Ga3F8 (space group C2/m) / ML-DFT (r2SCAN) (remark: without LO-TO splitting) / highest-frequency Γ mode without LO–TO splitting 668 cm⁻¹
ML WS₂/a-Mg₀.₇Sn₀.₃O₁.₃ interface / ML-r²SCAN with hybrid band edges (remark: a learned potential made the glass; this method failed a lab check) / conduction-edge offset (barrier for electrons) 0.85 eV